# Surrogate-model predictions for known or invented materials

Crystal & Space group & System & Method & Result \\
\hline
Ca4V2O9 & P6_3/m, #176 & neutral O vacancy, under oxygen-rich conditions & ML-r2SCAN & total magnetic moment change ΔM 1.40 Bohr magnetons \\
Sc4PdTi2Al & R-3m, #166 & - & ML-r2SCAN & smallest principal Drude plasma energy ħω_p 1.77 eV \\
Mn(SO2)2(AsF6)2 & Fdd2, #43 & - & ML-r2SCAN+U & max. phonon frequency 1271 cm-1 \\
C7H5ZnO5S & P-1, #2 & - & ML-HSE06 & clamped-ion polarisability 20.4 Å³ per formula unit \\